Machine-learning estimates, not calculations

| crystal | space group | case | method | remark | result |
|---|---|---|---|---|---|
| diamond (C) | - | extra, interstitial beryllium atom beside sulfur at a carbon site | ML-predicted HSE06 | shallow levels aren't counted | thermodynamic 0/-1 level above the valence band 4.75 eV |
| 2H-WS2 | - | silicon in place of one tungsten atom beside a K_W substitution | surrogate HSE06 | shallow levels aren't counted | +1/0 thermodynamic level (from VBM) 0.03 eV |
| ferroelectric orthorhombic HfO2 | - | extra, interstitial copper atom beside aluminum replacing a hafnium atom | ML-estimated HSE06 | shallow levels aren't counted | thermodynamic charge transition level (0/-2) from the valence band 5.24 eV |
| 2H-WSe2 | P63/mmc | Li_W-F_i pair | estimated HSE06 | shallow levels aren't counted | (-2/-3) level measured from the valence band maximum 1.32 eV |
| rutile SnO2 | - | extra, interstitial Li atom beside N in place of one O atom | ML-HSE06 | shallow levels aren't counted | ε(+6/+5) above the valence band maximum 0.34 eV |
| alpha-quartz SiO2 | P3221 | Na at an interstitial site and an interstitial C atom side by side | ML-estimated HSE06 | shallow levels aren't counted | thermodynamic charge transition level (+2/+1) from the valence band 2.29 eV |
| zinc-blende SiGe | - | first-neighbour pair formed by interstitial Li and S occupying one Ge site, an ordered alloy | ML-estimated HSE06 | shallow levels aren't counted | transition level above valence band (+1/-1) 1.06 eV |
| rock-salt MgO | - | complex of phosphorus at a magnesium site and scandium in place of one magnesium atom | estimated HSE06 | shallow levels aren't counted | energy of the 0/-1 transition above the valence band top 5.83 eV |
| 4H-SiC | - | pair made of a vanadium dopant on a silicon site and an yttrium dopant on a carbon site | ML-predicted HSE06 | shallow levels aren't counted | E(2+/1+) - E_VBM 0.83 eV |
| theta-Al2O3 | C2/m | single Mg atom replacing Al immediately neighbouring one La atom in place of a host Al atom | ML-predicted HSE06 | shallow levels aren't counted | thermodynamic +2/+1 level above the valence band 0.02 eV |
| zinc-blende GaP | - | Cl_i defect as a nearest neighbour of the B-on-Ga substitution | surrogate HSE06 | shallow levels aren't counted | +1/0 level relative to the VBM 1.11 eV |
| zinc-blende GaAs | F-43m | La on Ga's site next to interstitial N | ML-estimated HSE06 | shallow levels aren't counted | 0/-1 level relative to the VBM 0.67 eV |